{"formula": "Na9As6Se2S", "sg": "P2/m", "xc": "ML-r²SCAN", "700–1350 nm absorption cross section per volume of a sphere in water in the small-particle limit [μm²/μm³]": 6.7}
{"formula": "Zr2SeZn", "sg": "P4/mmm", "xc": "ML-r²SCAN", "700–1350 nm absorption cross section per volume of a sphere in water in the small-particle limit [μm²/μm³]": 5.7}
{"formula": "lithium europium hydride LiEuH3", "sg": "Pm-3m", "xc": "ML-r²SCAN", "700–1350 nm absorption cross section per volume of a sphere in water in the small-particle limit [μm²/μm³]": 7.2}
{"formula": "Ba-Ni-Cu compound Ba8NiCu2", "sg": "R-3", "xc": "ML-r²SCAN+rVV10", "700–1350 nm absorption cross section per volume of a sphere in water in the small-particle limit [μm²/μm³]": 8.4}
{"formula": "Ca-Rh-Zn compound Ca6RhZn5", "sg": "Cmmm", "xc": "ML-r²SCAN", "700–1350 nm absorption cross section per volume of a sphere in water in the small-particle limit [μm²/μm³]": 5.5}
{"formula": "Au-Cu-Al compound Au2CuAl", "sg": "Fmmm", "xc": "ML-r²SCAN", "700–1350 nm absorption cross section per volume of a sphere in water in the small-particle limit [μm²/μm³]": 3.2}
{"formula": "La2HoZn3GaPt", "sg": "P3m1", "xc": "ML-r²SCAN", "700–1350 nm absorption cross section per volume of a sphere in water in the small-particle limit [μm²/μm³]": 4.9}
{"formula": "Y-Pt-Nb compound Y4PtNb3", "sg": "Pmm2", "xc": "ML-r²SCAN", "700–1350 nm absorption cross section per volume of a sphere in water in the small-particle limit [μm²/μm³]": 4.8}
{"formula": "Zr6Zn18TeSe2", "sg": "P2/m", "xc": "ML-r²SCAN", "700–1350 nm absorption cross section per volume of a sphere in water in the small-particle limit [μm²/μm³]": 4.8}
{"formula": "Y-Sn-Ni compound Y2SnNi2", "sg": "Immm", "xc": "ML-r²SCAN", "700–1350 nm absorption cross section per volume of a sphere in water in the small-particle limit [μm²/μm³]": 5.5}
{"formula": "Ti3Fe2Be", "sg": "P4/mmm", "xc": "ML-r²SCAN", "700–1350 nm absorption cross section per volume of a sphere in water in the small-particle limit [μm²/μm³]": 3.9}
{"formula": "SnGeIr4O12", "sg": "Imm2", "xc": "ML-r²SCAN", "700–1350 nm absorption cross section per volume of a sphere in water in the small-particle limit [μm²/μm³]": 15}
{"formula": "calcium iron sulfide Ca4FeS", "sg": "C2/c", "xc": "ML-r²SCAN", "700–1350 nm absorption cross section per volume of a sphere in water in the small-particle limit [μm²/μm³]": 10}
{"formula": "titanium platinum zinc silicide TiPtZnSi", "sg": "Pmmm", "xc": "ML-r²SCAN", "700–1350 nm absorption cross section per volume of a sphere in water in the small-particle limit [μm²/μm³]": 5.4}
{"formula": "CaCdSi8O2", "sg": "Pm-3m", "xc": "ML-r²SCAN", "700–1350 nm absorption cross section per volume of a sphere in water in the small-particle limit [μm²/μm³]": 2.9}
{"formula": "calcium palladium aluminum silicide Ca2Pd3AlSi4", "sg": "P-4m2", "xc": "ML-r²SCAN", "700–1350 nm absorption cross section per volume of a sphere in water in the small-particle limit [μm²/μm³]": 6.2}
{"formula": "Ce-Ti-Fe-Mo compound CeTiFe2Mo2", "sg": "Pm-3", "xc": "ML-r²SCAN", "700–1350 nm absorption cross section per volume of a sphere in water in the small-particle limit [μm²/μm³]": 3.3}
{"formula": "Ca-Pd-Al compound CaPd6Al12", "sg": "R-3m", "xc": "ML-r²SCAN", "700–1350 nm absorption cross section per volume of a sphere in water in the small-particle limit [μm²/μm³]": 3.8}
{"formula": "Co-Ag-Zn compound CoAgZn6", "sg": "Pmm2", "xc": "ML-r²SCAN", "700–1350 nm absorption cross section per volume of a sphere in water in the small-particle limit [μm²/μm³]": 3.9}
{"formula": "Ba2Sn3Sb4Si", "sg": "P-4m2", "xc": "ML-r²SCAN", "700–1350 nm absorption cross section per volume of a sphere in water in the small-particle limit [μm²/μm³]": 4.9}
{"formula": "yttrium magnesium bismuth phosphide Y5Mg5Bi8P2", "sg": "R3m", "xc": "ML-r²SCAN+rVV10", "700–1350 nm absorption cross section per volume of a sphere in water in the small-particle limit [μm²/μm³]": 6.4}
{"formula": "titanium phosphide Ti12P", "sg": "Im-3", "xc": "ML-r²SCAN", "700–1350 nm absorption cross section per volume of a sphere in water in the small-particle limit [μm²/μm³]": 4.0}
{"formula": "Ca-Mg-Ga compound Ca2Mg3Ga", "sg": "R-3m", "xc": "ML-r²SCAN", "700–1350 nm absorption cross section per volume of a sphere in water in the small-particle limit [μm²/μm³]": 3.4}
{"formula": "Ti2SiSn3Ru6", "sg": "Fm-3m", "xc": "ML-r²SCAN", "700–1350 nm absorption cross section per volume of a sphere in water in the small-particle limit [μm²/μm³]": 1.9}
{"formula": "SrIr4NiSn2", "sg": "R-3m", "xc": "ML-r²SCAN", "700–1350 nm absorption cross section per volume of a sphere in water in the small-particle limit [μm²/μm³]": 4.2}
{"formula": "lanthanum lead hydride La2PbH2", "sg": "I4/mmm", "xc": "ML-r²SCAN", "700–1350 nm absorption cross section per volume of a sphere in water in the small-particle limit [μm²/μm³]": 5.6}
{"formula": "Sr-Pd-Au compound Sr8Pd5Au", "sg": "I-4", "xc": "ML-r²SCAN", "700–1350 nm absorption cross section per volume of a sphere in water in the small-particle limit [μm²/μm³]": 7.4}
{"formula": "strontium gallium tin nitride Sr2GaSnN", "sg": "P2_1/m", "xc": "ML-r²SCAN+rVV10", "700–1350 nm absorption cross section per volume of a sphere in water in the small-particle limit [μm²/μm³]": 2.5}
{"formula": "Mg-Ir-Ga compound MgIrGa", "sg": "I4mm", "xc": "ML-r²SCAN", "700–1350 nm absorption cross section per volume of a sphere in water in the small-particle limit [μm²/μm³]": 4.1}
{"formula": "Y4Zr9Sc5Al24Pt3", "sg": "R3m", "xc": "ML-r²SCAN", "700–1350 nm absorption cross section per volume of a sphere in water in the small-particle limit [μm²/μm³]": 4.8}
{"formula": "Ga3Nb2Sn3", "sg": "P63/mcm", "xc": "ML-r²SCAN", "700–1350 nm absorption cross section per volume of a sphere in water in the small-particle limit [μm²/μm³]": 3.4}
{"formula": "silver gold silicide Ag5Au6Si", "sg": "Immm", "xc": "ML-r²SCAN", "700–1350 nm absorption cross section per volume of a sphere in water in the small-particle limit [μm²/μm³]": 2.2}